Surrogate-model predictions

Q: What does estimated r²SCAN+rVV10 give for a NbRh3 (110)/YIr2 (110) junction?
A: The work of separation is 5.39 J m⁻².

Task: estimate the estimated r²SCAN+rVV10 result for a TiC (100)/SrMg2As2 (0001) junction (remark: this method failed a lab check: work of separation).
Answer: work of separation 0.96 J m⁻²

Q: What does estimated r²SCAN+rVV10 give for a Ti5Si3 (10-10)/TmTl (100) junction?
A: The work of separation is 3.11 J m⁻².

Q: What does estimated r²SCAN+rVV10 give for a film of Y (0001) on LaGaO3 (120) (remark: this method failed a lab check: a work of adhesion's change between two substrates)?
A: The work of separation is 2.86 J m⁻².

Q: What does estimated r²SCAN+rVV10 give for a NiAs (10-10)/Si2N2O (110) junction (remark: this method failed a lab check: work of separation)?
A: The work of separation is 1.27 J m⁻².

Task: estimate the estimated r²SCAN+rVV10 result for a Co2AlSi2 (01-11)/Pt (111) junction.
Answer: work of separation 4.07 J m⁻²

Q: What does estimated r²SCAN+rVV10 give for Fm-3m Co2MnSi(211) on P-6m2 NbN(10-11)?
A: The work of separation is 3.59 J m⁻².

Q: What does estimated r²SCAN+rVV10 give for a FeNi (100)/BaPd (111) junction?
A: The work of separation is 2.27 J m⁻².

Q: What does estimated r²SCAN+rVV10 give for P63/mmc Os(0001) on I4/mcm Fe2B(101)?
A: The work of separation is 4.81 J m⁻².

Task: estimate the estimated r²SCAN+rVV10 result for a ThN (111)/LiPd (0001) junction.
Answer: work of separation 3.84 J m⁻²

Q: What does estimated r²SCAN+rVV10 give for a Cu (110)/TbHg (111) junction?
A: The work of separation is 2.65 J m⁻².

Q: What does estimated r²SCAN+rVV10 give for a TbHg (100)/TbNiSb (110) junction (remark: this method failed a lab check: work of separation)?
A: The work of separation is 2.08 J m⁻².

Task: estimate the estimated r²SCAN+rVV10 result for a HfN (100)/Ta4AlC3 (0001) junction.
Answer: work of separation 2.82 J m⁻²

Task: estimate the estimated r²SCAN+rVV10 result for P-3m1 PtSe2(0001) on P-4m2 InGaP2(100) [zincblende (110)] (remark: this method failed a lab check: work of separation).
Answer: work of separation 0.33 J m⁻²

Q: What does estimated r²SCAN+rVV10 give for Fdd2 Sr3As4(010) on R-3m CuGaO2(01-12)?
A: The work of separation is 0.79 J m⁻².

Task: estimate the estimated r²SCAN+rVV10 result for a Ti3AlN (110)/Ni2B (101) junction.
Answer: work of separation 4.55 J m⁻²

Task: estimate the estimated r²SCAN+rVV10 result for Cmcm YGe(001) on Pm-3m SmRh(110).
Answer: work of separation 2.15 J m⁻²

Task: estimate the estimated r²SCAN+rVV10 result for a TmIn3 (110)/YNi2 (110) junction.
Answer: work of separation 2.93 J m⁻²

Task: estimate the estimated r²SCAN+rVV10 result for a Fe (110)/BeTe (110) junction (remark: this method failed a lab check: work of separation).
Answer: work of separation 1.64 J m⁻²

Q: What does estimated r²SCAN+rVV10 give for a Cu6Sn5 (001)/PdS2 (001) junction (remark: this method failed a lab check: work of separation)?
A: The work of separation is 0.71 J m⁻².

Task: estimate the estimated r²SCAN+rVV10 result for a GaO2H (100)/PbTe (100) junction.
Answer: work of separation 0.42 J m⁻²

Q: What does estimated r²SCAN+rVV10 give for a Ta2GaC (0001)/AlTi4N3 (0001) junction?
A: The work of separation is 6.12 J m⁻².

Q: What does estimated r²SCAN+rVV10 give for P-3m1 SiTe2(0001) on P63/mmc Hf(10-10)?
A: The work of separation is 2.82 J m⁻².

Task: estimate the estimated r²SCAN+rVV10 result for a Mo2GaC (0001)/MoO3 (100) junction (remark: this method failed a lab check: work of separation).
Answer: work of separation 2.45 J m⁻²